Approximate values from a learned model for materials that may not exist (not simulated directly).

LaY3B24 (space group Cmmm) was studied in ML-DFT (r2SCAN), where its longitudinal sound speed equals 9.10 km/s.
Within ML-DFT (r2SCAN), Ca1 La3 Pd4 (space group P4/mmm) is found to have a longitudinal sound speed of 3.57 km/s.
Within ML-DFT (r2SCAN), Ni2 Sb1 Sc1 (space group P4/mmm) is found to have a longitudinal sound speed of 5.02 km/s.
Ba5 Cd1 Zn2 (space group I4/mcm) was studied in ML-DFT (r2SCAN), where its longitudinal sound speed equals 2.27 km/s.
Ag6 Ge6 Nb5 Ta2 Ti5 (space group P4/mmm) was studied in ML-DFT (r2SCAN), where its longitudinal sound speed equals 4.97 km/s.
Ir1 Pd2 (space group C2/m) was studied in ML-DFT (r2SCAN), where its longitudinal sound speed equals 4.77 km/s.
Within ML-DFT (r2SCAN), La1 Nb1 Ru2 Sb1 Si1 (space group P-3m1) is found to have a longitudinal sound speed of 5.00 km/s.
Ca4 Ge12 Ir12 Lu3 (space group P6₃/mmc) was studied in ML-DFT (r2SCAN), where its longitudinal sound speed equals 4.55 km/s.
Within ML-DFT (r2SCAN), Sc2CoSb (space group P21/m) is found to have a longitudinal sound speed of 5.00 km/s.
Within ML-DFT (r2SCAN), Co5 Ga5 Ni5 Sc3 Y2 (space group R-3m) is found to have a longitudinal sound speed of 5.34 km/s.
C₁₈H₂₀Ti₄O₄ (space group P1) was studied in ML-r²SCAN+rVV10, where its longitudinal sound speed equals 4.01 km/s.
AgCuCrO3 (space group P21/m) was studied in ML-DFT (r2SCAN), where its longitudinal sound speed equals 5.50 km/s.
Within ML-DFT (r2SCAN), Au2 Cu1 (space group Cm) is found to have a longitudinal sound speed of 3.39 km/s.
Within ML-DFT (r2SCAN), Cu2 In1 Li4 Rh1 (space group R-3m) is found to have a longitudinal sound speed of 4.16 km/s.
Al1 Bi4 Ni6 Si1 (space group R-3) was studied in ML-DFT (r2SCAN), where its longitudinal sound speed equals 3.63 km/s.
Within ML-r²SCAN+rVV10, Sb4SeS2 (space group R-3m) is found to have a longitudinal sound speed of 3.38 km/s.
Sr2Ga3AuAl4 (space group Pm) was studied in ML-DFT (r2SCAN), where its longitudinal sound speed equals 4.54 km/s.
Au4 Sc3 Zn7 (space group C2/m) was studied in ML-DFT (r2SCAN), where its longitudinal sound speed equals 3.94 km/s.
Bi1 Fe1 O4 Zn1 (space group P-1) was studied in ML-r²SCAN+U, where its longitudinal sound speed equals 4.17 km/s.
Cu3 Ga2 Ge1 (space group F222) was studied in ML-DFT (r2SCAN), where its longitudinal sound speed equals 4.58 km/s.
Ca3 Ga4 In2 (space group C2/m) was studied in ML-DFT (r2SCAN), where its longitudinal sound speed equals 4.31 km/s.
Within ML-DFT (r2SCAN), Ga2 Mg2 Rh3 (space group C2/m) is found to have a longitudinal sound speed of 4.93 km/s.
Within ML-DFT (r2SCAN), CaY7Bi8 (space group Fm-3m) is found to have a longitudinal sound speed of 3.55 km/s.
Within ML-DFT (r2SCAN), Hf3 Mn1 Sb2 Zr3 (space group P-62m) is found to have a longitudinal sound speed of 4.56 km/s.
Within ML-DFT (r2SCAN), Ir1 Y3 (space group Pm-3n) is found to have a longitudinal sound speed of 3.45 km/s.
Sb1 Sc1 (space group P2₁3) was studied in ML-DFT (r2SCAN), where its longitudinal sound speed equals 4.45 km/s.
Within ML-DFT (r2SCAN), Co2 Ir1 La1 (space group R-3m) is found to have a longitudinal sound speed of 4.00 km/s.
Within ML-DFT (r2SCAN), N1 O4 Sc1 Ti2 (space group Cmcm) is found to have a longitudinal sound speed of 8.73 km/s.
Within ML-DFT (r2SCAN), K2 O7 W2 (space group P2₁/c) is found to have a longitudinal sound speed of 4.37 km/s.
Ag1 Cu3 Tm4 (space group Pmmm) was studied in ML-DFT (r2SCAN), where its longitudinal sound speed equals 3.68 km/s.
Within ML-DFT (r2SCAN), Ba2 Ga4 Ir3 Rh1 (space group P-4m2) is found to have a longitudinal sound speed of 3.85 km/s.
B6 Ba1 Li12 (space group R-3m) was studied in ML-DFT (r2SCAN), where its longitudinal sound speed equals 6.17 km/s.